Estimates from a network trained on simulations (not first-principles results).

YNbO4 in Cmc21 by ML-r²SCAN → E_form -3.37 eV atom⁻¹
MoSeS in R3m, substitutional antimony on the selenium site by ML-r2SCAN+rVV10 with HSE06 band edges (remark: further charges may be stable) → acceptor level (0/1-) above Ev 0.05 eV
PdCu3/GaN (10-10) by ML-r2SCAN with HSE06 band edges (remark: this method failed a lab check) → n-type Schottky barrier height 1.48 eV
Pb (111)/YB2 (10−11) (aluminium diboride type) by ML-r2SCAN+rVV10 (remark: this method failed a lab check) → W_sep 1.48 J/m2
AlxGa1−xAs (x = 0.375)–Cd0.4375Mg0.5625S0.8125Se0.1875 heterointerface on InP(001) by ML-HSE06 with spin–orbit coupling (remark: this method failed a lab check) → CBO (Cd0.4375Mg0.5625S0.8125Se0.1875 − Al0.375Ga0.625As) -0.10 eV
orthorhombic BaTiO3, vacant oxygen site by an ML model of the study of a defect (r2SCAN, against HSE06's band edges, with one trapped carrier's self-interaction removed) (remark: further charges may be stable) → defect formation energy E_f (EF at midgap, most favorable chemical potentials) -2.58 eV
Zn5SrY2Fe4O15 in Cc by ML-r2SCAN+U → modulus of rigidity (G) 52 GPa
HfN/Cd2SeTe (110) by ML-r2SCAN with HSE06 band edges (remark: this method failed a lab check) → n-type Schottky barrier height -0.19 eV
Cs3MgSe3 in C2/m, neutral vacant selenium site, in the selenium-rich limit by ML-r2SCAN+rVV10 → formation enthalpy 1.08 eV
TcTa on top of a-Al2O3 by ML-r²SCAN (remark: a learned potential made the glass) → unrelaxed work of separation 2.70 J/m2
C5H7N5O2S in P21/c by ML-r2SCAN+rVV10 → E_form -0.21 eV atom⁻¹
Fm-3m Ni (100) on top of Pa-3 MgTe2 (100) by ML-r2SCAN+rVV10 with HSE06 band edges (remark: this method failed a lab check) → n-type Schottky barrier height 1.10 eV
1L-PtTe2 on a Co (10-10) electrode by ML-r2SCAN+rVV10 with HSE06 band edges (remark: this method failed a lab check) → n-type Schottky barrier height 0.95 eV
RbKNi(CN)4 in C2/c by ML-r²SCAN → clamped-ion dielectric permittivity ε(∞) 2.40
amorphous Si95Ni5 oxide by ML-r2SCAN+rVV10 (remark: a learned potential made the glass) → E 68 GPa
YBiAl2S6(110) surface in Pmn21, from the bulk band edges by ML-HSE06 → VBM depth below vacuum 6.97 eV
β-Al0.5In0.25Ga1.25O3/β-Al1.25Ga0.75O3 on β-Ga2O3(−201) by an ML model of a dielectric-dependent hybrid with spin–orbit coupling (remark: this method failed a lab check) → CBO (β-Al1.25Ga0.75O3 − β-Al0.5In0.25Ga1.25O3) 0.74 eV
Ca3Au2La3 in P-62m by ML-r²SCAN → plasma frequency 2.20 eV
In2AlAsS3 in Cm by ML-r2SCAN+rVV10 → r2SCAN-BTE orientationally averaged lattice thermal conductivity at 300 K in the isotopically pure limit 5.8 W/(m K)
Pm-3n V3Sb (110) covered by C2/c Ta2O5 (100) by ML-r2SCAN+rVV10 (remark: this method failed a lab check) → W_sep 3.36 J/m2
melt-quenched amorphous Al2O3–ZrO2 (73.9 mol% Al2O3, 26.1 mol% ZrO2) by ML-r2SCAN+rVV10 (remark: a learned potential made the glass) → E 157 GPa
Li10Lu10GePbO23 in P1 by ML-r²SCAN → clamped-ion dielectric permittivity ε(∞) 3.87
PtC8S4F12 in P21/c by ML-r2SCAN+D4 → E_form -1.05 eV atom⁻¹
melt-quenched amorphous (SnO2)0.621(In2O3)0.159(Al2O3)0.124(Ga2O3)0.097 by ML-r²SCAN (remark: a learned potential made the glass) → dielectric constant κ (static) 13.7
ScGaAl2O6(010) surface in C2/c by ML-r2SCAN+U → surface formation energy 1.36 J/m2
Cmcm Ta3N5 (001) covered by Im-3m Fe (111), lattice match 2 by ML-r2SCAN+rVV10 (remark: this method failed a lab check) → W_sep 3.26 J/m2
Pnma PbBr2 (100) on top of Pm-3m SrTiO3 (110) by ML-r2SCAN+rVV10 with HSE06 band edges → VBO (PbBr2 − SrTiO3) 0.33 eV
melt-quenched amorphous Hf0.57Al0.43O0.97N0.54 by ML-r2SCAN+rVV10 (remark: a learned potential made the glass) → E 167 GPa
Sb in R-3m, dilute Rh solute by ML-r2SCAN+rVV10 → solution enthalpy referenced to the pure solute element 0.23 eV
RaMg2MoN4 in Pmn21, temperature: 300 K by ML-r²SCAN → kL (no isotope scattering) 6.0 W/(m K)
α-Cr, dilute Sr solute by ML-r²SCAN → solution enthalpy referenced to the pure solute element 5.48 eV
UAsN in I422 by ML-r²SCAN → modulus of rigidity (G) 61 GPa